At the ML-r2SCAN+rVV10 level, the Sm–Te exchange defect in samarium tritelluride (SmTe<sub>3</sub>) in Cmcm (charge: 0) shows a swap energy ΔE<sub>swap</sub> for two nearby atoms of 2.1 eV.
According to ML-r²SCAN, amorphous La67Fe24Si9 (remark: a learned potential made the glass) has a mass density (ρ) of 6.2 g/cm3.